Surrogate-model predictions

Ta₃B₂(100) with an AlB2-type YSi₂(101̄0) overlayer was studied in ML-estimated r2SCAN+rVV10, where its ideal work of separation equals 3.4 J/m2. LaGaO₃(100) with a Pd(110) overlayer was studied in ML-estimated r2SCAN+rVV10 (remark: this method failed a lab check: work of separation), where its ideal work of separation equals 1.6 J/m2. Cmcm CsCuO(110) on P63mc InN(10-10) was studied in ML-estimated r2SCAN+rVV10, where its ideal work of separation equals 0.7 J/m2. Within ML-estimated r2SCAN+rVV10, Pd(100) with a V₃Si(110) overlayer is found to have an ideal work of separation of 5 J/m2.